# Output of a DFT surrogate (not simulated directly)

melt-quenched amorphous Fe73Si21Ni6 / ML-r²SCAN (remark: a learned potential made the glass) / formation energy relative to the pure elements: -0.1 eV atom⁻¹
melt-quenched amorphous Ni59B24Cu17 / ML-r²SCAN (remark: a learned potential made the glass) / formation energy relative to the pure elements: -0.1 eV atom⁻¹
glassy 89Ta2O5–6Al2O3–5Ga2O3 (mol%) / ML-r2SCAN+rVV10 (remark: a learned potential made the glass) / formation energy relative to the pure elements: -3.0 eV atom⁻¹
glassy Sn39Ge28Te33 / ML-r2SCAN+rVV10 (remark: a learned potential made the glass) / formation energy relative to the pure elements: 0.0 eV atom⁻¹
glassy As13Te42S45 / ML-r2SCAN+rVV10 (remark: a learned potential made the glass) / formation energy relative to the pure elements: 0.1 eV atom⁻¹
glassy Ge35N12Te49Se4 / ML-r2SCAN+rVV10 (remark: a learned potential made the glass) / formation energy relative to the pure elements: 0.0 eV atom⁻¹
amorphous As31Ge30Te39 / ML-r2SCAN+rVV10 (remark: a learned potential made the glass) / formation energy relative to the pure elements: 0.1 eV atom⁻¹
glassy 55Al2O3–37.2GeO2–7.8SiO2 (mol%) / ML-r2SCAN+rVV10 (remark: a learned potential made the glass) / formation energy relative to the pure elements: -2.8 eV atom⁻¹
glassy 57HfO2–22TiO2–21ZrO2 (mol%) / ML-r2SCAN+rVV10 (remark: a learned potential made the glass) / formation energy relative to the pure elements: -3.6 eV atom⁻¹
glassy Ge14Te57S29 / ML-r2SCAN+rVV10 (remark: a learned potential made the glass) / formation energy relative to the pure elements: 0.0 eV atom⁻¹
glassy 30.5Al2O3–43.7MgO–23.8SiO2–2La2O3 (mol%) / ML-r2SCAN+rVV10 (remark: a learned potential made the glass) / formation energy relative to the pure elements: -3.1 eV atom⁻¹
glassy Sb13Ag19Ge12Se56 / ML-r2SCAN+rVV10 (remark: a learned potential made the glass) / formation energy relative to the pure elements: -0.2 eV atom⁻¹